ML estimates for possibly hypothetical materials (not calculations):

Q: What does ML-HSE06 give for carbon substituting for nitrogen in AlN in Fm3̄m (remark: further charges may be stable)?
A: The charge-state transition level (0/1-) referenced to the VBM is 0.81 eV.

Q: What does ML-r2SCAN with HSE06 band edges give for a sulfur monovacancy in ordered Mg₀.₂Cd₀.₈S in P3m1 (remark: further charges may be stable)?
A: The charge-state transition level (0/1-) referenced to the VBM is 2.59 eV.

Q: What does ML-HSE06 give for Sb vacancy in Na3Al3Sb4 in I-43d (remark: further charges may be stable)?
A: The charge-state transition level (0/1-) referenced to the VBM is 0.78 eV.

Q: What does ML-HSE06 give for S vacancy in AlGaAg2Se3S in Pmn21 (remark: further charges may be stable)?
A: The charge-state transition level (0/1-) referenced to the VBM is 1.48 eV.

Task: estimate the ML-r2SCAN with HSE06 band edges result for Eu on W's site in La6Eu2Zn4W3O25 in Pbcn (remark: further charges may be stable).
Answer: charge-state transition level (0/1-) referenced to the VBM 0.91 eV

Task: estimate the ML-HSE06 result for a silver monovacancy in Ag₃AsSeO₃ in R3c (remark: further charges may be stable).
Answer: charge-state transition level (0/1-) referenced to the VBM 0.45 eV

Q: What does ML-r2SCAN with HSE06 band edges give for an arsenic monovacancy in luzonite-type In₀.₂₅Ga₀.₇₅As (remark: further charges may be stable)?
A: The charge-state transition level (0/1-) referenced to the VBM is 0.77 eV.

Q: What does ML-r2SCAN with HSE06 band edges give for interstitial F in BaSr3F8 in Pm-3m (remark: further charges may be stable)?
A: The charge-state transition level (0/1-) referenced to the VBM is 2.00 eV.